Estimated by a model fitted to DFT

compound, symmetry, system, functional, migration barrier [eV]
θ-alumina, C2/m, "Ag(i) diffusion, neutral charge state", estimated r2SCAN, 0.17
zircon-type hafnium silicate, I4_1/amd, "Cd(i) diffusion, 2+ charge state", ML-HSE06, 0.17
ZnO, P63mc, "La migration by the vacancy mechanism, wurtzite, on Zn's site, paired with a vacancy of Zn, charge -1", ML-predicted r2SCAN, 1.66
bulk 2H-tungsten disulfide, P6_3/mmc, "Sb(i) diffusion, 3+ charge state", ML-estimated r2SCAN, 1.47
3C-silicon carbide, F-43m, "vacancy-assisted diffusion of substitutional fluorine on silicon sites, neutral charge state", estimated HSE06, 6.25
InGaAs2, P-4m2, "Mn migration by the interstitial mechanism, ordered zinc-blende, charge +1", ML-estimated r2SCAN, 0.38
bixbyite indium oxide, Ia-3, "vacancy-assisted diffusion of substitutional iron on indium sites, 2- charge state", estimated r2SCAN, 2.14
GaN, P63mc, "Ba migration by the vacancy mechanism, wurtzite, on Ga's site, paired with a vacancy of Ga, charge -4", ML-predicted r2SCAN, 2.69
ZnS, F-43m, "As migration by the interstitial mechanism, zinc-blende, charge -1", ML-HSE06, 0.85
YOF, R-3m, "Mn migration by the interstitial mechanism, rhombohedral, charge +2", ML-r2SCAN, 1.98
hexagonal lanthanum oxide, P-3m1, "I(i) diffusion, 1- charge state", estimated r2SCAN, 0.91
α-quartz germanium dioxide, P3_121, "Co(i) diffusion, 3+ charge state", estimated HSE06, 0.52